Estimates, from a fitted model

compound | ML-estimated volume per atom V₀ [Å³ per atom]
GdTlPt: 22.1
EuSn2H2O6: 11.68
RuSi3: 13.96
RbCrNiCl6: 24.0
KNiC3S3N3: 19.24
Be4Sn2O7(OH)2: 8.86
CaNiGe2S6: 20.9
Ca2CCl2O2: 18.03
Ti3AlInN: 14.83
CuC4N14H6: 10.64
CsMgOsCl7: 26.6
La2Eu4NbHO12: 14.06
TmAlO3: 9.98
Rb2IrBr6: 31.5
P2H7C5Br2ClO: 14.44
SiP2H18C5.95Tl0.05O2F4: 10.06